Surrogate-model predictions

We ran ML-predicted r2SCAN+rVV10 on P63/mmc Pt2B(0001) on P42/ncm AuBr(001) (remark: this method failed a lab check: work of separation) and found that its interfacial work of separation is 0.69 J/m^2.
We ran ML-predicted r2SCAN+rVV10 on a film of LaMg₂(111) on ZrW₂(111) and found that its interfacial work of separation is 3.49 J/m^2.
When a film of Ti₂O(01-11) on YbIn(111) is calculated with ML-predicted r2SCAN+rVV10, the interfacial work of separation is 2.1 J/m^2.
We ran ML-predicted r2SCAN+rVV10 on Im-3m Nb(111) on F-43m BeTe(111)B (remark: this method failed a lab check: work of separation) and found that its interfacial work of separation is 2.36 J/m^2.
We ran ML-predicted r2SCAN+rVV10 on a film of PdCoO₂(0001) on GeF₂(101) (remark: this method failed a lab check: work of separation) and found that its interfacial work of separation is 1.92 J/m^2.
When a film of Ti₃InN(100) on LaZn₅(10-10) is calculated with ML-predicted r2SCAN+rVV10, the interfacial work of separation is 2.72 J/m^2.
We ran ML-predicted r2SCAN+rVV10 on a film of LaGaO₃(100) on InGaSb₂(100) [zincblende (110)] and found that its interfacial work of separation is 0.72 J/m^2.
We ran ML-predicted r2SCAN+rVV10 on a film of YH₂(111) on SrCl₂(111) (remark: this method failed a lab check: work of separation) and found that its interfacial work of separation is 0.22 J/m^2.